At the ML-r²SCAN level, tetragonal Mg₂GeO₄ (I4/mmm) shows a low-frequency dielectric constant of 24.0.